ML estimates.

ML-r2SCAN predicts that Ta3B (space group Cmcm) has a reflectivity at 550 nm of 53 %.
ML-r2SCAN gives CaSi(BO3)2 (space group C2/c, monoclinic) an elastic stiffness C12 of 98 GPa.
ML-r2SCAN shifted to the HSE06 gap gives Sr3Am3Ga2B3O15 (space group R-3, rhombohedral) a real part of the refractive index at 589 nm with the electric field perpendicular to c of 2.0.
ML-r2SCAN+rVV10 gives FrNa2TaSe4 (space group I-42m, tetragonal) an electron effective mass in the ab plane of 1.1 m0.
ML-r2SCAN+rVV10 predicts that MgI2 (space group P-3m1, trigonal) (at 300 kelvin) has a 100 × κC/(κP + κC) of 3.
ML-r2SCAN+U gives Ba8VTeMo6PbO26 (space group P-1) an isochoric specific heat capacity (298 K) of 0.36 J/g·K.
ML-r2SCAN predicts that Ca2Cu3ZnMg4 (space group P-4m2, tetragonal) has an imaginary dielectric function ε2 (interband only) at 0.5 eV of 108.
ML-r2SCAN predicts that La10Y9Hf3Al24Ni12 (space group R3m, rhombohedral) has an opaque-surface solar absorptance α_sol of 42 %.
ML-r2SCAN+U gives sinoite (Si2ON2) a vibrational free energy F_vib at T = 298 K of 103 meV atom⁻¹.
ML-r2SCAN gives HfTiPtAl (space group P4mm, tetragonal) an average speed of sound of 2.6 km s⁻¹.
ML-HSE06 predicts that Nd3CuCrS7 (space group P6_3, hexagonal) has a reflectance in the transparent region below the gap of 0.21.
ML-r2SCAN+rVV10 with HSE06 band edges gives a film of rhodium(100) on selenium(10-10) (remark: this method failed a lab check) a p-type barrier height of 0.5 eV.
ML-r2SCAN predicts that CaCoGe (space group P2_1/c, monoclinic) has a density of states at the Fermi level of 0.35 per eV per atom.
ML-DD-r2SCANH with spin-orbit coupling gives GdTaO4 (space group I4_1/amd, tetragonal) a DD-r2SCANH minimum direct gap minus fundamental gap of 0.05 eV.
ML-r2SCAN+rVV10 gives Co(0001) on Ta2Si(101) (CuAl2 structure) an interfacial separation of 1.8 Å.
ML-r2SCAN predicts that Sc20Cu9Si6Ni5 (space group R-3m) has an absorptive part ε2 of the interband dielectric function averaged from 800 to 2500 nm of 37.
ML-r2SCAN predicts that CaLa10In (space group Pmmm) has a plasmonic quality factor −ε1/ε2 at 633 nm of 0.7.
ML-r2SCAN predicts that Na12Al3Ge2O16 (space group R3m, rhombohedral) has a net spin moment of 0.05 μ_B/atom.
ML-r2SCAN gives the ScMoN3(11-20) surface (space group R3c, rhombohedral) an estimated band gap energy at the crystal face of 1.5 eV.
ML-r2SCAN gives ScRu2Ir3 (space group P2_1/m, monoclinic) a volume of 14 Å3/atom.
ML-r2SCAN gives SrTa2N4 (space group Cc, monoclinic) a highest longitudinal piezoelectric charge constant d of 52 pC/N.
ML-r2SCAN gives VW2Mo3 (space group Cmmm) a lowest Drude plasma frequency of 6.9 eV.
ML-r2SCAN+rVV10 gives Na3NbTe2O2 (space group Cmm2, orthorhombic) an isochoric specific heat capacity (298 K) of 0.39 J/g·K.
ML-r2SCAN+U gives KMg6In2Fe3F18 (space group P-1, triclinic) a largest atomic magnetic moment of 3.5 Bohr magnetons.
ML-r2SCAN+U predicts that CsLu2As5O16 (space group Pc, monoclinic) has an electron DOS effective mass of 0.5 m0.
ML-r2SCAN+rVV10 gives a Ba2ZrO4(110)/hexagonal molybdenum disulfide (0001) junction an interface dipole potential step ΔV of -0.2 eV.
ML-r2SCAN predicts that Ba2Co3 (space group Cmce, orthorhombic) has an imaginary dielectric function ε2 (interband only) at 5 eV of 3.7.
ML-r2SCAN gives Ca2AlZn2Pt5Rh4 (space group R3m, rhombohedral) an imaginary dielectric function ε2 (interband only) at 5 eV of 5.7.
ML-r2SCAN predicts that SrIn2ZrN4 (space group P-3m1) has an elastic stiffness C44 of 70 GPa.
ML-r2SCAN predicts that MnRh4Zn3 (space group I4mm) has a reflectivity at 450 nm of 53 %.
ML-r2SCAN shifted to the HSE06 gap gives ordered MgS0.5Se0.5 (space group Cmmm, orthorhombic) a threshold energy for direct absorption of 10 per micrometer of 4.7 eV.
ML-r2SCAN gives Sr2ScAlO5 (space group Cmc2_1, orthorhombic) (at 300 kelvin) a lattice thermal conductivity κL for 100 nm grains of 3.7 W m-1 K-1.